Estimates for ideal, clean interfaces

With estimated r²SCAN+rVV10, we obtain for the YRh₂ (111)/indium antimonide (100) interface (remark: this method failed a lab check: work of separation) a work of separation per unit area of 2.86 J/m².
Calculations on the tungsten mononitride (101̄0)/lead (100) interface with estimated r²SCAN+rVV10 yield a work of separation per unit area of 0.68 J/m².
With estimated r²SCAN+rVV10, we obtain for the Hf₅Ge₃ (101̄0)/cadmium telluride (110) interface (remark: this method failed a lab check: work of separation) a work of separation per unit area of 1.84 J/m².
Calculations on lanthanum (111) on rhodium silicide (110) (FeSi structure) with estimated r²SCAN+rVV10 (remark: this method has passed no lab check, and failed one on pairs that react) yield an interface separation energy of 3.09 J/m².
With estimated r²SCAN+rVV10, we obtain for P21/m TiS3(001) on I4/mmm Ca4As2O(001) a work of separation per unit area of 0.51 J/m².
Calculations on rhodium (001) on molybdenum mononitride (101̄0) (δ-MoN structure) with estimated r²SCAN+rVV10 (remark: this method has passed no lab check, and failed one on pairs that react) yield an interface separation energy of 3.79 J/m².
Calculations on the LaPb₃ (111)/Rb₂PtS₂ (011) interface with estimated r²SCAN+rVV10 (remark: this method failed a lab check: work of separation) yield a work of separation per unit area of 0.54 J/m².
Calculations on the scandium(III) telluride (001)/lanthanum copper oxysulfide (102) interface with estimated r²SCAN+rVV10 yield a work of separation per unit area of 0.9 J/m².
With estimated r²SCAN+rVV10, we obtain for Fm-3m Cu(110) on I4/mcm Ba3SiO5(112) (remark: this method failed a lab check: work of separation) a work of separation per unit area of 0.57 J/m².
Calculations on I-4 Ni3P(110) on I-42m Cu2CdSiTe4(001) with estimated r²SCAN+rVV10 (remark: this method failed a lab check: work of separation) yield a work of separation per unit area of 1.1 J/m².
With estimated r²SCAN+rVV10, we obtain for the barium tungstate (001)/hafnium triselenide (001) interface a work of separation per unit area of 0.28 J/m².
Calculations on the LaZn₅ (101̄0)/chrome carbide (001) interface with estimated r²SCAN+rVV10 yield a work of separation per unit area of 3.18 J/m².
With estimated r²SCAN+rVV10, we obtain for Fm-3m Cs2ZrCl6(100) on R-3c Cr2O3(01-12) a work of separation per unit area of 0.3 J/m².
With estimated r²SCAN+rVV10, we obtain for the Cu₆Sn₅ (100)/niobium ditelluride (201̄) interface a work of separation per unit area of 0.73 J/m².
Calculations on I41/amd YSi2(001) on P-6m2 ZrTe(10-10) with estimated r²SCAN+rVV10 yield a work of separation per unit area of 0.81 J/m².
Calculations on the CsHgF₃ (100)/lanthanum borate (101) interface with estimated r²SCAN+rVV10 yield a work of separation per unit area of 1.07 J/m².
Calculations on I4/mcm Nb5Si3(100) on Pm-3m LiTl(110) with estimated r²SCAN+rVV10 yield a work of separation per unit area of 2.22 J/m².
Calculations on P4/mmm Ba2Nb5O9(001) on Fm-3m PaN(111) with estimated r²SCAN+rVV10 yield a work of separation per unit area of 2.83 J/m².
With estimated r²SCAN+rVV10, we obtain for the niobium digermanide (0001)/Ag₂BaSnSe₄ (010) interface (remark: this method failed a lab check: work of separation) a work of separation per unit area of 1.14 J/m².
Calculations on Fm-3m Al(111) on Fd-3m YPt2(110) with estimated r²SCAN+rVV10 yield a work of separation per unit area of 3.29 J/m².
With estimated r²SCAN+rVV10, we obtain for the rubidium bromide (100)/cesium oxide (0001) interface a work of separation per unit area of 0.19 J/m².
Calculations on the zinc telluride (110)/magnesium germanium arsenide (001) interface with estimated r²SCAN+rVV10 yield a work of separation per unit area of 0.71 J/m².
With estimated r²SCAN+rVV10, we obtain for the MgO₂H₂ (0001)/tin monoxide (001) interface a work of separation per unit area of 0.18 J/m².
Calculations on the chromium (110)/boron subarsenide (101̄1) interface with estimated r²SCAN+rVV10 (remark: this method failed a lab check: work of separation) yield a work of separation per unit area of 3.86 J/m².